Estimated by a model fitted to DFT

cubic Pt (111)/tetragonal Bi₂OS₂ (001) interface; ML-predicted r2SCAN+rVV10 (remark: this method failed a lab check: work of separation); work of separation: 1.39 J/m²
monoclinic MoO₂ (101̄)/tetragonal CoSn₂ (100) interface; ML-predicted r2SCAN+rVV10; work of separation: 0.81 J/m²
K (110) coating on Si₂N₂O (110) (sinoite type); ML-predicted r2SCAN+rVV10 (remark: this method failed its lab check); work of separation: 1.2 J/m²
cubic NbIr₃ (110)/cubic LaZn (100) interface; ML-predicted r2SCAN+rVV10; work of separation: 4.51 J/m²
cubic PbS (100)/orthorhombic CaSO₄ (010) interface; ML-predicted r2SCAN+rVV10; work of separation: 0.25 J/m²
Pnma K2SO4(001) on C2/m AlNbO4(20-1); ML-predicted r2SCAN+rVV10; work of separation: 0.62 J/m²
orthorhombic PtGe₂ (110)/cubic Au (100) interface; ML-predicted r2SCAN+rVV10; work of separation: 2.04 J/m²
tetragonal Mo₂N (001)/cubic CoSi (100) interface; ML-predicted r2SCAN+rVV10; work of separation: 3.88 J/m²